These calculated values have been blurred a little, so none is exact

{"formula": "GaN", "case": "Be–Fe defect pair (Be_i–Fe_Ga)", "xc": "approximate hybrid DFT (HSE06)", "E_CBM - E(+2/+1) [eV]": 2.02}
{"formula": "alpha-Al2O3", "case": "Mg on the Al site (Mg_Al)", "xc": "approximate hybrid DFT (HSE06)", "donor ionization energy (+1/0) [eV]": 7.54}